Output of a DFT surrogate for real and hypothetical materials

Calculations on P21/c ZrO2(111) on F-43m CuBr(110) with ML-r2SCAN+rVV10 with HSE06 band edges yield a valence offset (film less substrate) of -2.6 eV.
With ML-r2SCAN+rVV10, we obtain for NbSi2(10-10) on top of BaB2Se6(001) (remark: this method failed a lab check) a work of separation of 1.4 J/m².
With ML-r²SCAN, we obtain for glassy Ta22.9Sc12.3O42.7N22 (remark: a learned potential made the glass) a static dielectric constant of 24.
Calculations on a film of CsAuCl3(001) on Ge(100) with ML-r2SCAN+rVV10 with HSE06 band edges yield a valence offset (film less substrate) of -0.8 eV.
Calculations on CaSi/ZnO(0001) with ML-r2SCAN with HSE06 band edges (remark: this method failed a lab check) yield an electron barrier of -0.8 eV.
Calculations on Bi3LuO6 (space group P63mc) with ML-r²SCAN yield an electronic permittivity by r2SCAN of 5.7.
Calculations on NaLiCr2O7 (space group Cmcm) with ML-r2SCAN+rVV10 yield a mean electron effective mass of 5 electron masses.
Calculations on Al2ZnHgSb4Mo3O20 (space group P1) with ML-r²SCAN yield a mean electron effective mass of 4 electron masses.
With ML-r2SCAN+D4, we obtain for sodium iodide (space group P4/nmm) (remark: without LO-TO splitting) a highest zone-center phonon frequency of 157 cm⁻¹.
With an ML model of a dielectric-dependent hybrid + spin-orbit coupling, we obtain for the junction between BaSnO3 and KTaO3, pseudomorphic on KNbO3(001) (remark: this method failed a lab check) a hole barrier from the first layer into the second of -0.3 eV.
Calculations on Ni2In3 (space group P-3m1) with ML-r²SCAN yield a resistivity at 300 K of 7 μΩ cm.
With ML-PBEsol, we obtain for RhV2C (space group R3) a resistivity at 300 K of 63 μΩ cm.
With ML-r²SCAN, we obtain for PbGe(BO3)2 (space group R-3) a shear modulus of 62 GPa.
With ML-r2SCAN+rVV10, we obtain for Ca5Te4Se (space group Immm) a predicted band gap of 1.9 eV.
Calculations on scandium orthoniobate (space group C2/m) with ML-r²SCAN yield a hole mass of 5 m_e.
Calculations on YNi2Sn (space group P6/mmm) with ML-r²SCAN yield a shear modulus of 52 GPa.